Neural-network predictions.

Task: estimate the ML-r²SCAN result for Co4Cu5Na6Pt6 (Cm, no. 8).
Answer: lowest free-carrier plasma energy 1.88 eV

Q: What does ML-r²SCAN give for B2Co3Zn (C2/m, no. 12)?
A: The lowest free-carrier plasma energy is 1.76 eV.

Task: estimate the ML-r²SCAN result for Ir2Ta2Zr (Cmcm, no. 63).
Answer: lowest free-carrier plasma energy 3.07 eV

Q: What does ML-r²SCAN give for SrPt2Sb3 (Cmcm)?
A: The lowest free-carrier plasma energy is 2.51 eV.